Approximate values from a learned model for known or invented materials.

## Rb2B2P2O9 (P1, #1)
ML-r²SCAN results
isotopically pure average lattice thermal conductivity at 300 K (r2SCAN, BTE): 2.18 W/m·K

## VMo2Pd12Rh9 (P2/m)
ML-r²SCAN results
estimated bandgap: 0.00 eV

## In0.4375Al0.5625As/Al0.5625Ga0.4375As0.625Sb0.375 on In0.75Al0.25As(001)
ML-HSE06 with spin–orbit coupling results
remark: this method failed a lab check
valence band offset (In0.4375Al0.5625As relative to Al0.5625Ga0.4375As0.625Sb0.375): -0.38 eV

## Sn2Ba3 (P43212, #96), In on the Sn site (In_Sn)
ML-HSE06 results
remark: further charges may be stable
(+/0) defect level above the top of the valence band: 0.19 eV

## ZnSnF6 (Fm-3m, #225), (211) surface plane, from the bulk band edges
ML-HSE06 results
VBM depth below vacuum: 11.58 eV

## Mg5VN3 (Pmn21, #31)
ML-r2SCAN, from the Fermi surface results
mean free-carrier plasma frequency ωpl: 2.43 eV

## Pnma Mg2SiO4(101) on Fm-3m PbSe(110)
ML-r2SCAN+rVV10 with HSE06 band edges results
valence band offset (Mg2SiO4 relative to PbSe): -2.84 eV

## NbRbF6 (R-3, #148), Hf on the F site (Hf_F)
ML-HSE06 results
remark: further charges may be stable
(+/0) defect level above the top of the valence band: 6.03 eV

## AlAsSb (31.25% Sb)/SiGe (84.375% Ge) interface on a (001) InP substrate
ML-HSE06 with spin–orbit coupling results
remark: this method failed a lab check
conduction band offset (Si0.15625Ge0.84375 relative to AlAs0.6875Sb0.3125): -0.41 eV

## AuPb2/AlGaAs2(001) Schottky contact
ML-r2SCAN with HSE06 band edges results
remark: this method failed a lab check
electron injection barrier: 1.17 eV

## Cd5TlCl11 (C2/m, #12), Cl vacancy hopping, ion charge: -1, path: the easiest
ML-r2SCAN+rVV10 on a learned potential's paths results
diffusion barrier: 0.70 eV

## WGe2 on Si(110), with segregated Sr
ML-r²SCAN results
interfacial energy: 0.83 J m-2

## FeO(OH) (Pmc21), (100) surface
ML-RPBE results
N adsorption energy (RPBE): 2.48 eV

## AuYOSe (Cmme, #67)
ML-r²SCAN results
modulus of elasticity in shear: 34.4 GPa

## ZrTiBi (P4/nmm), neutral Ti vacancy, Ti-rich
ML-r²SCAN results
ΔEf: 1.19 eV

## In2YP3 (Pnnm, #58)
ML-r²SCAN results
formation energy: -0.70 eV atom⁻¹

## VNbB4 (Immm, #71)
ML-r²SCAN results
formation energy: -0.76 eV atom⁻¹

## Pt2Pd4CuZr (P-6m2, #187)
ML-r²SCAN results
modulus of elasticity in shear: 65 GPa

## Fm-3m Pb(111) on P-3m1 AgScSe2(10-12)
ML-r2SCAN+rVV10 with HSE06 band edges results
remark: this method failed a lab check
electron injection barrier: 0.55 eV

## Ir2Si/CdTe(001) Schottky contact
ML-r2SCAN with HSE06 band edges results
remark: this method failed a lab check
electron injection barrier: 0.53 eV

## Hf4Zn4Cd2Ba7O21 (I-4m2, #119), temperature: 300
ML-r²SCAN results
isotopically pure average lattice thermal conductivity at 300 K (r2SCAN, BTE): 1.85 W/m·K

## Zr2C (Fd-3m, #227), (100) surface plane
ML-r²SCAN results
γ_surf: 1.88 J m-2

## amorphous silicon sodium oxynitride (Na/(Si+Na) = 0.49, N/(N+O) = 0.39)
ML-r2SCAN+rVV10 results
remark: a learned potential made the glass
density: 2.65 g/cc

## TaKSe3 (Pnma, #62)
ML-HSE06 with spin-orbit coupling where it matters, averaged at 300 K, over all directions results
HSE06 mean hole effective mass mh*: 0.69 m_0